Neural-network predictions for possibly hypothetical materials (not simulated directly).

crystal & symmetry & system & theory & remark & defect formation enthalpy at mid-gap E$_F$ under the growth conditions most favourable to the defect [eV] \\
\hline
ZnO (zinc(II) oxide) & P6$_3$mc, hexagonal & Cu replacing Zn & an ML model of the study of a defect (r2SCAN, against HSE06's band edges) & further charges may be stable & 0.85 \\
Ag$_2$MgHfO$_4$ (silver magnesium hafnium oxide) & P2/m, monoclinic & N replacing O & an ML model of the study of a defect (r2SCAN, against HSE06's band edges) & further charges may be stable & 4.41 \\